These calculated values have been blurred a little, so none is exact.

The pair binding energy for E_F at midgap (energy cost of separating the pair) obtained with approximate HSE06 hybrid DFT for the In-As pair (InGa–AsGa) in gallium arsenide is about -0.1 eV.
The (2-/0) charge transition level above the VBM for the N-N pair (N_i–N_i) in 4H-silicon carbide, according to approximate HSE06 hybrid DFT, is about 2.9 eV.
According to approximate r2SCAN meta-GGA, the three-dimensional diffusion barrier (upper limit) for Al diffusing interstitially in tin monoxide (P4/nmm, tetragonal, charge state +3) (remark: The lowest form's or the saddle's largest moves, in the smaller cell and then in HSE06, add up to over 0.8 Å, so HSE06's value is less sure) equals 2.27 eV.
The energy barrier for three-dimensional migration for Ti diffusing interstitially in gallium arsenide (charge state +2, unpaired electrons: 2), according to approximate r2SCAN meta-GGA, is 1.3 eV.
In the case of Hg0.625Cd0.375Se/Hg0.6875Mg0.3125Se on GaSb(001), the conduction band offset E_c(Hg0.6875Mg0.3125Se) − E_c(Hg0.625Cd0.375Se) from approximate HSE06 + SOC is about 0.22 eV.
In the case of the PdCoO2/InGaP2(001) metal-semiconductor junction (remark: this method failed a lab check: a barrier's change between two contacts on one III–V crystal; this method failed a lab check: a barrier's change between two nitrides or other such compounds on Si or Ge), the Schottky barrier Φ_p from approximate r2SCAN with HSE06 band edges is about 1.70 eV.
The energy of vacancy formation for diffusion of Ni-site Co via Ni vacancies in nickel, according to approximate r2SCAN meta-GGA, is about 1.9 eV.
For the segregation energy E_seg from the bulk for Al substituting for Si in plane 3 (site 1, 4 Si neighbors) at the a-Ti0.50Si0.50/Si interface, sample 11, the approximate HSE06 (Ansatz, unrelaxed) value is about -0.9 eV.
Note that the approximate HSE06 hybrid DFT pair binding energy for neutral pair from neutral constituents (energy cost of separating the pair) for the O-S pair (O_i–S_O) in monoclinic hafnium oxide (P21/c) (remark: S_O–O_i(0) has rearranged away from the named sites) is 1.95 eV.
Density functional theory with approximate r2SCAN meta-GGA puts the energy barrier for migration within the (0 0 1) plane for Ag diffusing interstitially in tungsten diselenide (P63/mmc, bulk 2H, charge state +1) at about 0.60 eV.
Method: approximate r2SCAN meta-GGA; property: segregation energy from bulk In0.5Ga0.5P; structure: the In0.5Al0.5P/In0.5Ga0.5P(001) heterostructure with an interfacial P atom replaced by Te (0.78 × 10¹⁴ atoms per square centimeter); value: 0.0 eV.
The approximate r2SCAN meta-GGA value of the lowest energy found at a separation of 4.5 Å relative to the nearest-neighbor pair (charge state +1) for Ge on Ga's site next to In on Ga's site in wurtzite GaN (P63mc) is 0.2 eV.
The entry for the Ca-Ca pair (CaAl–CaAl) in aluminum nitride records the approximate HSE06 hybrid DFT pair binding energy for E_F at midgap (energy cost of separating the pair) as -0.16 eV.
The predicted energy barrier for migration within the (0 0 1) plane for P migration by the vacancy mechanism in SiC (P63mc, 4H, on Si's site, paired with a vacancy of Si, charge -2, unpaired electrons: 1), using approximate HSE06 hybrid DFT, is about 3.84 eV.
